# Predictions of a model fitted to DFT for materials that may not exist

Calculations on interstitial Na in Mg4AlSb2N7 [C2/m] with an ML model of the study of a defect (r2SCAN, against HSE06's band edges) (remark: further charges may be stable) yield a defect formation energy (DFE) with EF at the center of the band gap, under defect-favoring growth conditions of 4.29 eV.

With ML-DFT (r2SCAN), we obtain for NaSiBO4 [I-4] (temperature: 300) an isotropic average of the lattice thermal conductivity tensor at 300 K without isotopic disorder (phonon Boltzmann equation, r2SCAN meta-GGA) of 11.0 W m-1 K-1.

Calculations on amorphous germanium barium titanium bismuth oxide (Ba/(Ge+Ba+Ti+Bi) = 0.17, Ti/(Ge+Ba+Ti+Bi) = 0.14, Bi/(Ge+Ba+Ti+Bi) = 0.09) with ML-r2SCAN with HSE06's shift (remark: a learned potential made the glass; this method failed a lab check) yield an estimated Tauc-plot optical bandgap of 4.45 eV.

With ML-PBEsol+U, we obtain for Yb3B5O12 [Pmna] an ε(0) of 12.1.